Estimates, from a fitted model

Columns: ML-estimated heat conductivity [W/(m K)]; ML-estimated shear modulus μ [gigapascals]
Ga0.37In1.63Se3 (gallium indium selenide) is 0.95, 16
BeGa1.977Cr0.023O4 (beryllium gallium chromium oxide) is 11.6, 100
MgHfGeSeS4 is 1.34, 23
RbAg2As3S6 is 0.59, 11
Mg5ScCd3GaTe11 is 1.23, 14
Zn2O3 (zinc oxide) is 6.6, 50
BaCuBO3F is 2.76, 34
Cs3YAs2O8 is 1.52, 24